Surrogate-model predictions for materials that may not exist.

cubic GaN(100) on cubic Gd$_{2}$Ti$_{2}$O$_{7}$(100)
functional: ML-r2SCAN+rVV10 with HSE06 band edges
remark: 4f levels left out
valence offset (film less substrate): 1.62 eV

cubic NaF(100) on SiO$_{2}$(101) (I$\bar{4}$2d)
functional: ML-r2SCAN+rVV10 with HSE06 band edges
valence offset (film less substrate): 0.87 eV

tetragonal BiOCl(001) on HfO$_{2}$(010) (Pbca)
functional: ML-r2SCAN+rVV10 with HSE06 band edges
valence offset (film less substrate): -0.08 eV

hexagonal ZnO(11$\bar{2}$0) on rhombohedral BaTiO$_{3}$(11$\bar{2}$0)
functional: ML-r2SCAN+rVV10 with HSE06 band edges
valence offset (film less substrate): 0.51 eV

orthorhombic PdSe$_{2}$(001) on trigonal SrZn$_{2}$P$_{2}$(10$\bar{1}$1)
functional: ML-r2SCAN+rVV10 with HSE06 band edges
valence offset (film less substrate): -0.45 eV

Fm-3m SnTe(100) on Fd-3m ZnAl2O4(110)
functional: ML-r2SCAN+rVV10 with HSE06 band edges
valence offset (film less substrate): 3.99 eV

tetragonal Ca$_{4}$Bi$_{2}$O(001) on rhombohedral B$_{6}$O(01$\bar{1}$2)
functional: ML-r2SCAN+rVV10 with HSE06 band edges
valence offset (film less substrate): 1.40 eV

hexagonal ZnO(0001)B on trigonal La$_{2}$O$_{2}$S(0001)
functional: ML-r2SCAN+rVV10 with HSE06 band edges
valence offset (film less substrate): -0.60 eV

rhombohedral CuInO$_{2}$(01$\bar{1}$2) on cubic AlP(110)
functional: ML-r2SCAN+rVV10 with HSE06 band edges
valence offset (film less substrate): -0.14 eV

monoclinic InTaO$_{4}$(11$\bar{1}$) on monoclinic BiVO$_{4}$(010)
functional: ML-r2SCAN+rVV10 with HSE06 band edges
valence offset (film less substrate): -0.69 eV

trigonal CaI$_{2}$(0001) on cubic ZnTe(110)
functional: ML-r2SCAN+rVV10 with HSE06 band edges
valence offset (film less substrate): -1.55 eV

rhombohedral SrZrN$_{2}$(10$\bar{1}$4) on cubic RbBr(110)
functional: ML-r2SCAN+rVV10 with HSE06 band edges
valence offset (film less substrate): 3.30 eV

Cmc21 Ca3Ti2O7(100) on P-43m Cu3NbS4(110)
functional: ML-r2SCAN+rVV10 with HSE06 band edges
valence offset (film less substrate): -1.03 eV

tetragonal HfO$_{2}$(100) on orthorhombic YF$_{3}$(010)
functional: ML-r2SCAN+rVV10 with HSE06 band edges
valence offset (film less substrate): 3.25 eV

P-3m1 Hf2N2S(01-11) on P63mc ZnO(10-10)
functional: ML-r2SCAN+rVV10 with HSE06 band edges
valence offset (film less substrate): 1.85 eV

hexagonal BaAgP(0001) on hexagonal K$_{3}$Bi(10$\bar{1}$0)
functional: ML-r2SCAN+rVV10 with HSE06 band edges
valence offset (film less substrate): 0.54 eV